Machine-learned estimates follow: all values approximate what the named method would give, and none is a calculation or measurement. Some random noise has been added.

The short answer is that the estimated HSE06 neutral complex binding energy for a defect pair in In2O3 (Ia-3) with the Nb_In substitutional defect next to Sn occupying one In site is -0.90 eV.
Estimated HSE06 pair dissociation energy (energy needed to split the neutral pair into isolated neutral defects) for the As_Zn substitutional defect next to an extra vanadium atom between lattice sites in InGaZnO4 (P2/m): 1.3 eV.
Going by estimated r2SCAN, the minimum segregation energy (interface minus semiconductor interior, at the most favourable site) for the ZrGe2/Ge(001) heterointerface hosting a single Pt interstitial (remark: an idealized interface) should be -2.04 eV.
The estimated HSE06 number for the neutral-state binding energy of Be on the Si sublattice directly beside a single W interstitial in SiGe, ordered as zinc blende (the real alloy is random) is 1.83 eV.
For reference, the estimated r2SCAN interface segregation energy for the Ru_i defect at the buried interface of Ru-covered Si(110) (remark: an idealized interface) is -3.43 eV.
According to estimated r2SCAN, the interface segregation energy for the Mo_i defect at the boundary between Si(110) and a film of ScCo (remark: an idealized interface) equals about -1.9 eV.
At the estimated HSE06 level, the binding energy (cost of moving the two defects far apart, all species neutral) for interstitial Hf paired with Fe on the Hf sublattice at nearest-neighbour distance in HfZrO4 (Pc) is 8.4 eV.
The table lists the estimated r2SCAN relaxed work of separation for the Sc(0001)/B-ended aluminium diboride-type ZrB2(0001) junction incorporating B at 1.14 monolayer coverage (remark: not checked against measurements) as 4.31 J/m2.
In this work, the neutral complex binding energy for the Ni_i defect and the C-on-Ge substitution side by side in Ge (Fd-3m) at the estimated HSE06 level is 0.1 eV.
The estimated r2SCAN value of the best-site segregation energy (interface minus semiconductor interior) for the Ni3Si/SiGe(001) heterointerface hosting the Ga_Si substitutional defect (remark: an idealized interface) is about -0.3 eV.
If you need the relaxed adhesion energy (work per area to split the interface, minimized over which surface keeps the impurity) for the Cr(110)/baddeleyite-type ZrO2(111) boundary decorated with 10.1 atoms of N per square nanometre (remark: not checked against measurements), estimated r2SCAN gives 0.82 J/m².
For As occupying one Si site at an interface site in the Sc (hcp)/SiGe(110) stack (remark: an idealized interface), the segregation energy (final minus initial energy as the dopant leaves the semiconductor interior for the best interface site) at the estimated r2SCAN level of theory is -1.4 eV.
